Estimated by a model fitted to DFT

Hf migration by the interstitial mechanism in C in Fd-3m (diamond-cubic, charge +4) was studied in ML-r2SCAN, where its migration barrier equals 2.72 eV.
The Al_Si-Zn_Zr pair in zircon, ZrSiO4 was studied in ML-estimated HSE06, where its binding energy of the 0 complex equals 0.86 eV.
The V_Ga defect paired with one Lu atom in place of a host Ga atom at nearest-neighbour distance in crystalline InGaZnO4, with Ga and Zn ordered in rows was studied in surrogate HSE06, where its binding energy (positive if they attract) (Lu_Ga(0) + v_Ga(0) → Lu_Ga–v_Ga(0)) equals 0.61 eV.
Within ML-predicted HSE06, a nearest-neighbor pair of a Ga_P substitution and substitutional Ga on the In sublattice in cubic InP in F-43m (remark: shallow levels aren't counted) is found to have a location of ε(+4/+2) above the valence band edge of 0.04 eV.
A Cr_i interstitial paired with a Cu_i interstitial in silicon was studied in ML-estimated HSE06 (remark: shallow levels aren't counted), where its thermodynamic charge transition level (+1/0) from the valence band equals 1.07 eV.
Substitutional Ca on the Al sublattice paired with Mn replacing an Al atom in wurtzite AlN was studied in ML-predicted HSE06, where its energy gain upon Ca_Al(-1) + Mn_Al(0) → Ca_Al–Mn_Al(-1) equals 0.3 eV.
A S atom occupying an O site beside As replacing an O atom in α-Al2O3 was studied in estimated HSE06 (remark: shallow levels aren't counted), where its energy of the +5/+3 transition above the valence band top equals 0.74 eV.
Within estimated HSE06, a single Be interstitial and substitutional Ti on the In site side by side in bixbyite In2O3 is found to have a binding energy in the neutral charge state of -0.51 eV.